A machine-learned model estimated all of the following values to approximate the stated functional; they are not calculations or measurements. Some random noise has been added.

Method: ML-HSE06; property: neutral complex binding energy; structure: a single Zr interstitial next to Ba occupying one Si site in silicon; value: about 2.80 eV.
The ML-HSE06 result for the pairwise binding energy of one N atom in an interstitial position with Mo at an interstitial site as its nearest neighbour in Si (Fd-3m) (remark: all defects neutral) is about 1.85 eV.
According to ML-r2SCAN, the relaxed separation energy per unit area for a film of Ir(111) on CaWO4(001) (scheelite structure) with N impurities at 1.3e15 cm⁻² at the interface (remark: not checked against measurements) equals 0.04 J/m².
Going by ML-HSE06, the neutral-pair binding energy (positive when the pair is more stable than its separate neutral parts) for an interstitial Co atom with F on the Se sublattice as its nearest neighbour in bulk 2H-WSe2 should be 0.1 eV.
When a dopant-vacancy complex of composition InSe2V in germanium (remark: all defects neutral) is treated with ML-HSE06, the total vacancy-dopant binding energy is 5.49 eV.
For a pair of adjacent defects in zinc-blende ZnSe comprising a single Hf interstitial and an interstitial Al atom, we find the ML-HSE06 neutral-pair binding energy to be 1.30 eV.
The value we adopt for the ML-HSE06 pair binding energy (energy of the isolated neutral defects minus that of the neutral pair) of Br on a host lattice site in the first coordination shell of the C_i defect in germanium is 1.9 eV.
Note that the ML-HSE06 pair binding energy for interstitial Nb as a nearest neighbour of Te at a site normally held by Si in Si (Fd-3m) (remark: all defects neutral) is 1.03 eV.
[ML-HSE06] The binding energy of the added interstitial for a vacant site bordered by one C in substitutional positions in Si with an extra Nb atom between lattice sites attached (remark: all defects neutral) is about 3.9 eV.
